Estimated by a model fitted to DFT

| Compound | Symmetry | Case | Functional | Remark | Result |
|---|---|---|---|---|---|
| hafnium oxide | Pca2$_1$, orthorhombic | F–Lu defect pair (FO–LuHf) | surrogate HSE06 hybrid DFT | - | binding energy E$_b$ (positive = bound) for Fermi level at the host's own trapped hole's level 0.11 eV |
| 4H-silicon carbide | P6$_3$mc, hexagonal | B–Ge defect pair (BC–GeC) | ML-predicted HSE06 hybrid DFT | shallow levels aren't counted | ε(+/0) − E$_v$ 0.78 eV |
| α-alumina | - | Ge–Se defect pair (GeAl–SeO) | ML-predicted HSE06 hybrid DFT | - | binding energy E$_b$ (positive = bound) for $\mathrm{Ge_{Al}}^{-}$ + $\mathrm{Se_{O}}^{0}$ ⇌ ($\mathrm{Ge_{Al}}$–$\mathrm{Se_{O}}$)$^{-}$ 0.63 eV |